Estimated by a model fitted to DFT

[ML-estimated HSE06] monoclinic hafnium oxide, (Be_Hf–Nb_Hf) defect complex: binding energy (positive if they attract) (between neutral defects) = 2.86 eV
[estimated HSE06] bromellite (BeO), complex of a substitutional silver impurity at the beryllium site and an interstitial hydrogen atom: binding energy (positive if they attract) (Ag_Be(-1) + H_i(-1) → Ag_Be–H_i(-2)) = -0.01 eV
[ML-HSE06] silicon, (Au_Si–Pd_Si) defect complex: binding energy (positive if they attract) (Au_Si(-1) + Pd_Si(0) → Au_Si–Pd_Si(-1)) = 1.59 eV
[estimated HSE06] gallium phosphide, (Nb_Ga–Ta_Ga) defect complex: binding energy (positive if they attract) (between neutral defects) = 0.34 eV
[ML-HSE06] gallium antimonide, (Cl_Sb–La_Ga) defect complex: binding energy (positive if they attract) (Fermi level at the valence band's top) = 0.67 eV
[ML-predicted HSE06] h-boron nitride, (Sb_B–Co_i) defect complex: binding energy (positive if they attract) (Sb_B(0) + Co_i(0) → Sb_B–Co_i(0)) = 2.47 eV
[surrogate HSE06] monoclinic zirconia (space group P21/c), interstitial H atom complexed with an interstitial vanadium atom: binding energy (positive if they attract) (between neutral defects) = 2.06 eV
[ML-estimated HSE06] alpha-quartz SiO2 (space group P3221), Hf on Si's site next to Lu on Si's site: binding energy (positive if they attract) (Fermi level at mid-gap) = -0.15 eV